# Estimates from a network trained on simulations for materials that may not exist (not calculations)

C11H15AuN2O3S (P-1) by ML-r²SCAN+rVV10 => effective hole mass 6 m_0
SrLaAsMoO6 (Pc) by ML-r²SCAN+U => effective hole mass 4 m_0